Q: What does ML-r2SCAN meta-GGA give for a film of crystalline RuWN2 on a-Al2O3, with 7 interfacial O atoms per nm² (remark: a learned potential made the glass)?
A: The work per unit area to separate the interface without relaxation is 2.8 J/m^2.

Q: What does ML-r2SCAN meta-GGA give for a film of GaOs on a-HfO2, with 7 interfacial O atoms per nm² (remark: a learned potential made the glass)?
A: The work per unit area to separate the interface without relaxation is 2.6 J/m^2.

Q: What does ML-r2SCAN meta-GGA give for a film of Ir3Sc on a-SiO2 (remark: a learned potential made the glass)?
A: The work per unit area to separate the interface without relaxation is 1.7 J/m^2.

Task: estimate the ML-r2SCAN meta-GGA result for a film of Au3Ta on a-HfO2, with 2 interfacial O atoms per nm² (remark: a learned potential made the glass).
Answer: work per unit area to separate the interface without relaxation 2.4 J/m^2

Q: What does ML-r2SCAN meta-GGA give for a film of crystalline NbN on a-HfO2 (remark: a learned potential made the glass)?
A: The work per unit area to separate the interface without relaxation is 2.2 J/m^2.

Q: What does ML-r2SCAN meta-GGA give for a film of Ti3Ta on a-Al2O3 (remark: a learned potential made the glass)?
A: The work per unit area to separate the interface without relaxation is 4.0 J/m^2.

Q: What does ML-r2SCAN meta-GGA give for Os3Au on amorphous Al2O3 (remark: a learned potential made the glass)?
A: The work per unit area to separate the interface without relaxation is 0.9 J/m^2.

Task: estimate the ML-r2SCAN meta-GGA result for a film of largely disordered Al3Ir on a-HfO2 (remark: a learned potential made the glass).
Answer: work per unit area to separate the interface without relaxation 2.6 J/m^2